Learned estimates of DFT results for real and hypothetical materials (not simulated directly)

ML-HSE06 gives B3AsP2 in Cc, monoclinic an estimated band gap of 1.9 eV. ML-HSEsol gives MgTh3SB3 in Pm-3m, cubic an estimated band gap of 0.0 eV. ML-HSE06 gives RbSr4F10 in I4/m an estimated band gap of 0.1 eV. ML-DD-r2SCANH with spin-orbit coupling predicts that CuSi2GeP4 in I-42m has an estimated band gap of 0.4 eV. ML-HSE06 predicts that Cs4BaMgI8 in P-1, triclinic has an estimated band gap of 4.5 eV. ML-G0W0 with spin-orbit coupling gives CuPdSbSe3 in P212121, orthorhombic an estimated band gap of 0.6 eV. ML-HSE06 predicts that SiSb2S2O in C2/m, monoclinic has an estimated band gap of 0.5 eV. ML-HSE06 predicts that Ni2Pd4CuAu in P4/mmm, tetragonal has an estimated band gap of 0.0 eV. ML-HSE06 predicts that Ba2Ag2CuCaF14 in C2/c, monoclinic has an estimated band gap of 2.0 eV. ML-HSE06 gives TlCd2SbO6 in R3, rhombohedral an estimated band gap of 1.7 eV. ML-HSE06 predicts that Cs2PdPo2 in Immm, orthorhombic has an estimated band gap of 0.9 eV. ML-HSE06 gives CsLaSiO4 in P21/c, monoclinic an estimated band gap of 6.2 eV. ML-HSE06 gives Pa2SO8 in C2/m, monoclinic an estimated band gap of 4.1 eV. ML-HSE06 gives Rb2Ga(IO3)6 in R-3 an estimated band gap of 0.0 eV. ML-G0W0 with spin-orbit coupling predicts that ZnSbAsO6 in P-31c, trigonal has an estimated band gap of 4.4 eV. ML-HSE06 predicts that LiPO3 in Pnma has an estimated band gap of 7.9 eV.